Estimates, from a fitted model

# ML-estimated bandgap [eV]; ML-estimated Debye temperature θ_D [kelvin]; ML-estimated thermal conductivity κ [W m⁻¹ K⁻¹]; ML-estimated formation enthalpy [eV/atom]
KHo(TeO3)2, 3.72, 254, 1.3, -2.06
P321 Cs3Sb1.9Bi0.1Cl9, 2.87, 148, 0.35, -1.59
CuHgAsS3, 1.54, 207, 0.69, -0.24
Zn2H6C6N9F, 5.06, 266, 1.7, -0.05
Al0.71In0.29P, 2.39, 426, 17, -0.63
KTbCr2O8, 2.45, 316, 3.3, -2.34
Ga1.84Fe0.16O3, 3.92, 557, 7.2, -2.18
FeSb2O6, 1.27, 513, 13, -1.63
Ba2.8Sr0.2CoSb2O9, 2.57, 361, 2.1, -2.38
La0.13In0.87As, 0.48, 235, 2.7, -0.42
SrAlZn2N3, 2.48, 491, 3.1, -0.80
Ge0.97Ti0.03O2, 4.62, 508, 19, -1.98
R-3m CaLi4Sb2, 1.45, 331, 2.9, -0.85
PtAlCl4, 2.63, 158, 1.8, -1.31
Ba2SmAlTe5, 1.42, 173, 0.57, -1.54
ordered In0.5Ga0.5Br3, 3.51, 127, 0.9, -1.07